Surrogate-model predictions

Bi(0001) on B-ended TiB2(0001) (aluminium diboride structure) was studied in surrogate r²SCAN+rVV10 (remark: this method has passed no lab check, and failed one on pairs that react), where its work of separation equals 1.44 J/m².
Within surrogate r²SCAN+rVV10, Ru(0001)/MgF2(101) (remark: this method failed a lab check: a work of adhesion's change between two substrates) is found to have a work of separation of 0.71 J/m².
cubic TbHg(110) grown on cubic AlP(100) was studied in surrogate r²SCAN+rVV10 (remark: this method failed a lab check: work of separation), where its work of separation equals 2.14 J/m².
Pnma SrZnO2(001) on P4/nmm LaSF(101) was studied in surrogate r²SCAN+rVV10, where its work of separation equals 1.83 J/m².
hexagonal AlB2(10-11) grown on cubic ZnTe(100) was studied in surrogate r²SCAN+rVV10 (remark: this method failed a lab check: work of separation), where its work of separation equals 0.67 J/m².
cubic ErMg(100) grown on cubic Li2AgSb(110) was studied in surrogate r²SCAN+rVV10 (remark: this method failed a lab check: work of separation), where its work of separation equals 1.81 J/m².
rhombohedral PtCoO2(0001) grown on trigonal CaMg2Bi2(10-11) was studied in surrogate r²SCAN+rVV10 (remark: this method failed a lab check: work of separation), where its work of separation equals 2.95 J/m².
cubic Yb(100) grown on tetragonal PbBrF(001) was studied in surrogate r²SCAN+rVV10 (remark: this method failed a lab check: work of separation), where its work of separation equals 0.54 J/m².
Pd(111)/Sr-terminated SrHfO3(010) was studied in surrogate r²SCAN+rVV10 (remark: this method failed a lab check: a work of adhesion's change between two substrates), where its work of separation equals 1.18 J/m².
Within surrogate r²SCAN+rVV10, cubic PrCd(111) grown on orthorhombic RuGa2(001) (remark: this method failed a lab check: work of separation) is found to have a work of separation of 2.56 J/m².
tetragonal Co2B(110) grown on rhombohedral RbHoSe2(0001) was studied in surrogate r²SCAN+rVV10 (remark: this method failed a lab check: work of separation), where its work of separation equals 0.46 J/m².
hexagonal Co(10-11) grown on tetragonal CrO2(101) was studied in surrogate r²SCAN+rVV10, where its work of separation equals 2.44 J/m².
tetragonal Cr5B3(101) grown on hexagonal Nb3S4(10-10) was studied in surrogate r²SCAN+rVV10, where its work of separation equals 2.72 J/m².
Within surrogate r²SCAN+rVV10, I4/mmm In(101) on Pca21 HfO2(100) (remark: this method failed a lab check: work of separation) is found to have a work of separation of 0.54 J/m².
Within surrogate r²SCAN+rVV10, tetragonal V5Si3(101) grown on cubic K2Se(111) (remark: this method failed a lab check: work of separation) is found to have a work of separation of 0.89 J/m².
Within surrogate r²SCAN+rVV10, Pm-3n Cr3Si(100) on P63mc MgTe(10-10) (remark: this method failed a lab check: work of separation) is found to have a work of separation of 1.38 J/m².
hexagonal WN(10-10) grown on tetragonal ZnF2(110) was studied in surrogate r²SCAN+rVV10 (remark: this method failed a lab check: work of separation), where its work of separation equals 0.9 J/m².
Within surrogate r²SCAN+rVV10, cubic YRh2(100) grown on cubic RbI(100) (remark: this method failed a lab check: work of separation) is found to have a work of separation of 0.77 J/m².
Within surrogate r²SCAN+rVV10, Pnnm PtGe2(110) on P42/mnm TiO2(100) (remark: this method failed a lab check: work of separation) is found to have a work of separation of 0.5 J/m².
Within surrogate r²SCAN+rVV10, cubic RuAl(100) grown on cubic Ti3AlN(111) is found to have a work of separation of 5.9 J/m².
tetragonal Pa(110) grown on cubic YB12(111) was studied in surrogate r²SCAN+rVV10, where its work of separation equals 6.41 J/m².
Within surrogate r²SCAN+rVV10, cubic LiBr(110) grown on cubic TbNiSb(110) is found to have a work of separation of 0.65 J/m².
cubic Cu(100) grown on monoclinic Hf2Te(100) was studied in surrogate r²SCAN+rVV10, where its work of separation equals 2.33 J/m².
hexagonal TaGe2(10-11) grown on tetragonal FeNi(100) was studied in surrogate r²SCAN+rVV10, where its work of separation equals 3.58 J/m².